Machine-learning estimates, not calculations

ML-estimated r2SCAN gives Cl(O) diffusing via V(O) [+1] in Y2O3 (bixbyite) a diffusion barrier of 2.79 eV.
estimated r2SCAN predicts that Cl(Si) diffusing via V(Si) carrying total charge 0 in SiC in F-43m (3C) has a diffusion barrier of 4.92 eV.
surrogate HSE06 gives Re(In) diffusing via V(In), q = +1 in InP in F-43m (zinc-blende) a migration enthalpy of 2.34 eV.
surrogate r2SCAN predicts that the 0 state of interstitially diffusing Sn in Sc2O3 (bixbyite) has a kinetic barrier to long-range diffusion of 1.27 eV.
estimated r2SCAN predicts that interstitial Ge diffusion in ZrSiO4 in I41/amd (zircon-type, charge 0) has an activation energy for migration of 0.38 eV.
ML-estimated HSE06 predicts that the Ga_Zr–V_Zr complex [-5] in tetragonal ZrO2 has a kinetic barrier to long-range diffusion of 2.46 eV.
ML-r2SCAN predicts that substitutional O on the Cu sublattice diffusing with a Cu vacancy in Cu in Fm-3m (fcc) has a hopping barrier for long-range diffusion of 0.77 eV.
ML-r2SCAN gives Cu hopping via vacancies in ZrN in Fm-3m (rock-salt, on N's site, paired with a vacancy of N) a rate-limiting migration barrier of 3.56 eV.